Estimated by a model fitted to DFT

With ML-estimated HSE06, we obtain for Ti(i) in the +2 charge state in BeO (wurtzite) an activation energy for migration of 1.24 eV.
With ML-estimated r2SCAN, we obtain for migration of interstitial C in Ge (space group Fd-3m) (diamond-cubic, charge +2) an activation energy for migration of 0.7 eV.
With surrogate r2SCAN, we obtain for migration of interstitial As in ZnTe (space group F-43m) (zinc-blende, charge 0) an energy barrier for diffusion (excluding formation) of 0.39 eV.
With estimated HSE06, we obtain for the +3 state of the interstitial Mo atom in SiC (space group F-43m) (3C) a rate-limiting migration barrier of 2.75 eV.
Calculations on C-vacancy-assisted migration of C-site vanadium in diamond-cubic carbon (space group Fd-3m, No. 227) (singly positive) with surrogate HSE yield a migration barrier of 7.95 eV.
With ML-predicted r2SCAN, we obtain for As migration by the vacancy mechanism in ZnO (space group P63mc) (wurtzite, on O's site, paired with a vacancy of O, charge -1) an energy barrier for diffusion (excluding formation) of 2.84 eV.
With ML-predicted r2SCAN, we obtain for H on Mo moving with a neighbouring V_Mo in Mo (bcc) a long-range migration barrier of 0.91 eV.
Calculations on Mn(B) diffusing via V(B) in the -1 charge state in BAs (space group F-43m) (zinc-blende) with estimated HSE06 yield a kinetic barrier to long-range diffusion of 3.72 eV.
Calculations on interstitial vanadium diffusion in bixbyite O3Y2 (q = +5) with ML-estimated r2SCAN yield a migration barrier of 2.01 eV.
Calculations on the -2 state of S_int in YF3 (orthorhombic) with ML-r2SCAN yield a migration energy of 1 eV.
With ML-estimated HSE06, we obtain for Mn_Ga + V_Ga complex with charge +2 in GaSb (zinc-blende) a hopping barrier for long-range diffusion of 1.68 eV.
Calculations on the +1 state of As on the Mg site paired with a Mg vacancy in MgO (rock-salt) with ML-predicted HSE06 yield a migration energy of 2.9 eV.
With ML-predicted r2SCAN, we obtain for B migration by the vacancy mechanism in HfO2 (space group Pca21) (polar orthorhombic, on Hf's site, paired with a vacancy of Hf, charge -5) a migration barrier of 2.15 eV.
With ML-HSE06, we obtain for Zr on interstitial sites [+2] in bixbyite Sc2O3 a hopping barrier for long-range diffusion of 2.11 eV.
Calculations on Mo atom at an interstitial site in the +1 charge state in GaP (space group F-43m) (zinc-blende) with surrogate r2SCAN yield an energy barrier for diffusion (excluding formation) of 1.06 eV.
With surrogate HSE06, we obtain for the +2 state of O-site Te with an adjacent O vacancy in tetragonal SrTiO3 a rate-limiting migration barrier of 1.63 eV.
With surrogate r2SCAN, we obtain for substitutional Te on the O sublattice diffusing with a O vacancy in the +2 charge state in TiO2 (anatase) a long-range migration barrier of 2.38 eV.
Calculations on Si-site Hf with an adjacent Si vacancy in charge state -1 in Si (space group Fd-3m) (diamond-cubic) with ML-predicted r2SCAN yield a long-range migration barrier of 2.26 eV.
Calculations on the +2 state of Mn atom at an interstitial site in orthorhombic Si2N2O with ML-r2SCAN yield a long-range migration barrier of 0.48 eV.
Calculations on S_Ti with a neighbouring V_Ti in Ti (hcp) with surrogate r2SCAN yield a diffusion barrier of 1.16 eV.
Calculations on the +2 state of Re(i) in GaN (space group P63mc) (wurtzite) with ML-predicted r2SCAN yield a long-range migration barrier of 1.33 eV.
With estimated r2SCAN, we obtain for Mo(In) diffusing via V(In) with charge 0 in InP (space group F-43m) (zinc-blende) a kinetic barrier to long-range diffusion of 2.09 eV.
Calculations on interstitially diffusing Se carrying total charge +2 in AlAs (space group F-43m) (zinc-blende) with ML-estimated r2SCAN yield a long-range migration barrier of 1.31 eV.
With estimated r2SCAN, we obtain for diffusing Ag interstitials, q = 0 in ZrO2 (tetragonal) a rate-limiting migration barrier of 1.38 eV.